formula & method & remark & conduction band offset (second layer relative to the first layer) [eV] \\
\hline
interface of ZnO with Mg$_{0.1875}$Zn$_{0.8125}$O, (0001) orientation, at the in-plane lattice constant of Cd$_{0.125}$Zn$_{0.875}$O & ML-HSE06 with spin–orbit coupling & this method failed a lab check & 0.25 \\
interface of InAs with In$_{0.125}$Al$_{0.5625}$Ga$_{0.3125}$As$_{0.375}$Sb$_{0.625}$, (001) orientation, at the in-plane lattice constant of InP & ML-HSE06 with spin–orbit coupling & this method failed a lab check & 1.20 \\
Si/Si0.53125Ge0.40625Sn0.0625 on Si(001) & ML-HSE06 with spin–orbit coupling & this method failed a lab check & 0.12 \\
interface of In$_{0.4375}$Al$_{0.5625}$As with AlAs$_{0.1875}$Sb$_{0.8125}$, (001) orientation, at the in-plane lattice constant of GaAs & ML-HSE06 with spin–orbit coupling & this method failed a lab check & -0.17 \\
interface of Al$_{0.625}$Ga$_{0.375}$Sb with GaAs, (001) orientation, at the in-plane lattice constant of GaSb & ML-HSE06 with spin–orbit coupling & this method failed a lab check & -1.15 \\
interface of Mg$_{0.3125}$Zn$_{0.6875}$O with Mg$_{0.25}$Cd$_{0.0625}$Zn$_{0.6875}$O, (0001) orientation, at the in-plane lattice constant of Cd$_{0.25}$Zn$_{0.75}$O & ML-HSE06 with spin–orbit coupling & this method failed a lab check & -0.25 \\
interface of GaP$_{0.9375}$Sb$_{0.0625}$ with Al$_{0.5625}$Ga$_{0.4375}$As, (001) orientation, at the in-plane lattice constant of Al$_{0.125}$Ga$_{0.875}$P & ML-HSE06 with spin–orbit coupling & this method failed a lab check & -0.25 \\
interface of In$_{0.6875}$Al$_{0.3125}$As with In$_{0.75}$Al$_{0.25}$As$_{0.4375}$Sb$_{0.5625}$, (001) orientation, at the in-plane lattice constant of InP & ML-HSE06 with spin–orbit coupling & this method failed a lab check & 0.25 \\
interface of In$_{0.6875}$Ga$_{0.3125}$As$_{0.125}$P$_{0.875}$ with GaAs$_{0.8125}$Sb$_{0.1875}$, (001) orientation, at the in-plane lattice constant of InAs$_{0.75}$Sb$_{0.25}$ & ML-HSE06 with spin–orbit coupling & this method failed a lab check & -0.17 \\
interface of In$_{0.25}$Ga$_{0.75}$As$_{0.125}$P$_{0.875}$ with AlP, (001) orientation, at the in-plane lattice constant of GaAs & ML-HSE06 with spin–orbit coupling & this method failed a lab check & -0.54 \\
interface of AlAs$_{0.9375}$P$_{0.0625}$ with Al$_{0.5}$Ga$_{0.5}$As, (001) orientation, at the in-plane lattice constant of In$_{0.1875}$Al$_{0.8125}$As & ML-HSE06 with spin–orbit coupling & this method failed a lab check & 0.25 \\
interface of In$_{0.1875}$Ga$_{0.8125}$Sb with Al$_{0.6875}$Ga$_{0.3125}$As$_{0.25}$Sb$_{0.75}$, (110) orientation, at the in-plane lattice constant of GaSb & ML-HSE06 with spin–orbit coupling & this method failed a lab check & 0.39 \\
interface of In$_{0.125}$Ga$_{0.875}$As with GaSb, (110) orientation, at the in-plane lattice constant of InP & ML-HSE06 with spin–orbit coupling & this method failed a lab check & 0.72 \\
interface of In$_{0.9375}$Ga$_{0.0625}$As with CdS, (001) orientation, at the in-plane lattice constant of InP & ML-HSE06 with spin–orbit coupling & this method failed a lab check & 0.27 \\
Al0.3125Ga0.6875As0.5P0.5/AlAs on Si0.93Ge0.07(110) & ML-HSE06 with spin–orbit coupling & this method failed a lab check & -0.34 \\
interface of MgS$_{0.9375}$Se$_{0.0625}$ with CdS$_{0.4375}$Se$_{0.5625}$, (110) orientation, at the in-plane lattice constant of InP & ML-HSE06 with spin–orbit coupling & this method failed a lab check & -1.24 \\
interface of In$_{0.25}$Ga$_{0.75}$P with Si$_{0.4375}$Ge$_{0.53125}$Sn$_{0.03125}$, (110) orientation, at the in-plane lattice constant of GaAs & ML-HSE06 with spin–orbit coupling & this method failed a lab check & -0.32 \\
Hg0.25Mg0.75S0.5625Te0.4375/GaAs0.375Sb0.625 on InAs(001) & ML-HSE06 with spin–orbit coupling & this method failed a lab check & -0.24 \\
interface of In$_{0.125}$Al$_{0.875}$As$_{0.6875}$P$_{0.3125}$ with AlAs$_{0.4375}$Sb$_{0.5625}$, (001) orientation, at the in-plane lattice constant of GaAs & ML-HSE06 with spin–orbit coupling & this method failed a lab check & -0.04 \\
interface of In$_{0.1875}$Al$_{0.125}$Ga$_{0.6875}$As$_{0.375}$P$_{0.625}$ with AlAs$_{0.375}$P$_{0.625}$, (001) orientation, at the in-plane lattice constant of Al$_{0.25}$Ga$_{0.75}$P & ML-HSE06 with spin–orbit coupling & this method failed a lab check & -0.46 \\
GaSb/Al0.9375Ga0.0625As on InAs0.9375Sb0.0625(110) & ML-HSE06 with spin–orbit coupling & this method failed a lab check & -0.22 \\
interface of GaAs$_{0.1875}$Sb$_{0.8125}$ with In$_{0.125}$Al$_{0.125}$Ga$_{0.75}$As, (001) orientation, at the in-plane lattice constant of In$_{0.375}$Al$_{0.625}$As & ML-HSE06 with spin–orbit coupling & this method failed a lab check & -0.45 \\
interface of Al$_{0.1875}$Ga$_{0.8125}$Sb with GaAs$_{0.3125}$Sb$_{0.6875}$, (001) orientation, at the in-plane lattice constant of GaSb & ML-HSE06 with spin–orbit coupling & this method failed a lab check & -0.47 \\
interface of In$_{0.0625}$Al$_{0.6875}$Ga$_{0.25}$As$_{0.1875}$Sb$_{0.8125}$ with In$_{0.5}$Al$_{0.5}$Sb, (001) orientation, at the in-plane lattice constant of In$_{0.5}$Al$_{0.5}$Sb & ML-HSE06 with spin–orbit coupling & this method failed a lab check & 0.10 \\
Ge0.875Sn0.125/Si0.5Ge0.375Sn0.125 on Si0.75Ge0.25(110) & ML-HSE06 with spin–orbit coupling & this method failed a lab check & -0.05 \\
interface of Al$_{0.875}$Ga$_{0.125}$As$_{0.5}$Sb$_{0.5}$ with In$_{0.125}$Ga$_{0.875}$P, (001) orientation, at the in-plane lattice constant of InP & ML-HSE06 with spin–orbit coupling & this method failed a lab check & -0.49 \\
interface of Zn$_{0.3125}$Cd$_{0.6875}$Se with Zn$_{0.375}$Cd$_{0.25}$Mg$_{0.375}$Se$_{0.875}$Te$_{0.125}$, (001) orientation, at the in-plane lattice constant of GaAs & ML-HSE06 with spin–orbit coupling & this method failed a lab check & 0.56 \\
interface of In$_{0.625}$Ga$_{0.375}$As with Al$_{0.625}$Ga$_{0.375}$As$_{0.625}$Sb$_{0.375}$, (001) orientation, at the in-plane lattice constant of InP & ML-HSE06 with spin–orbit coupling & this method failed a lab check & 1.03 \\
interface of In$_{0.125}$Ga$_{0.875}$As$_{0.125}$Sb$_{0.875}$ with AlSb, (001) orientation, at the in-plane lattice constant of ZnTe & ML-HSE06 with spin–orbit coupling & this method failed a lab check & 0.58 \\
interface of ZnS$_{0.25}$Se$_{0.125}$Te$_{0.625}$ with AlAs, (001) orientation, at the in-plane lattice constant of InP & ML-HSE06 with spin–orbit coupling & this method failed a lab check & -0.19 \\
interface of In$_{0.1875}$Ga$_{0.8125}$P with AlAs$_{0.3125}$P$_{0.6875}$, (001) orientation, at the in-plane lattice constant of GaAs & ML-HSE06 with spin–orbit coupling & this method failed a lab check & -0.39 \\
CdSe/In0.625Al0.375As0.875Sb0.125 on GaAs(001) & ML-HSE06 with spin–orbit coupling & this method failed a lab check & 0.56 \\